Predictions of a model fitted to DFT for real and hypothetical materials

crystal	symmetry	system	method	remark	result
SnAuAgCa	F-43m	-	ML-r2SCAN meta-GGA	-	plasma frequency 5.42 eV
Tb3N2Se	P63/mmc	-	ML-r2SCAN meta-GGA	-	resistivity at 300 K 31.0 μΩ cm
CsTe4	P2_1/c	-	ML-r2SCAN+rVV10	-	mean lattice thermal conductivity with one isotope of each element at 300 K by the Boltzmann equation in r2SCAN 0.35 W/(m K)
Ti0.48In0.33Zn0.19Ox glass	-	-	ML-r2SCAN+rVV10	a learned potential made the glass	formation energy -2.61 eV/atom
Pb0.54Nb0.25Hf0.21Ox glass	-	-	ML-r2SCAN+rVV10	a learned potential made the glass	density 7.59 g/cm³
Ta4TiRe6Pd	Cm	-	ML-r2SCAN meta-GGA	-	bulk modulus 290 GPa
rhombohedral Sb(0001)/hexagonal YCuO2(10-10) interface	-	-	ML-r2SCAN+rVV10 with HSE06 band edges	this method failed a lab check	electron barrier 2.15 eV
spinel TiCrCuS4	Imma	-	ML-HSE06 hybrid DFT	-	predicted band gap 0.32 eV
Li2Ag2TiS4	I-42m	(001) surface	ML-r2SCAN meta-GGA	-	ionization potential 5.63 eV
SnZnScSe3	Cmcm	(100) surface, from the bulk band edges	ML-r2SCAN meta-GGA	-	ionization potential 5.01 eV
CuLa3O6	Cmmm	-	ML-HSE06, on the structure from r2SCAN+U	-	electronic permittivity 4.72
O-terminated PdCoO2(0001) (delafossite type) with a Sb(0001) overlayer	-	-	ML-r2SCAN+rVV10	this method failed a lab check	work of separation 1.52 J/m²
La2Al3Ni7Pt24	Fm-3m	-	ML-r2SCAN meta-GGA	-	plasma frequency 2.86 eV
K2LiIrC6N6	Fm-3m	-	ML-r2SCAN meta-GGA	-	mean electron mass 3.5 electron masses
monoclinic TaAs2(100)/cubic C(111) interface	-	-	ML-r2SCAN+rVV10 with HSE06 band edges	this method failed a lab check	electron barrier 4.13 eV
ordered Sr0.625Ca0.375	Cmmm	-	ML-HSE06 hybrid DFT	-	predicted band gap 0.00 eV